Machine-learning estimates, not calculations

P63/mmc Tc(0001) on Pm-3m YAg(100) was studied in ML-r2SCAN+rVV10, where its interface separation energy equals 3.6 J m⁻².